amorphous Si28Te51Se21; ML-DFT (r2SCAN) (remark: a learned potential made the glass); zero-frequency dielectric constant: 10
palmierite-type Ba3V2O8(01-15) contacted by fcc Ag(110); ML-r2SCAN+rVV10 with HSE06 band edges (remark: this method failed a lab check); electron injection barrier: 1.2 eV
monolayer Sb2Te3 on ZrSiTe; ML-r2SCAN+rVV10 with HSE06 band edges (remark: this method failed a lab check); electron injection barrier: 0.4 eV
Ca3Pb13Pd4 (space group Pmma, No. 51); ML-DFT (r2SCAN); predicted bandgap energy: 0.0 eV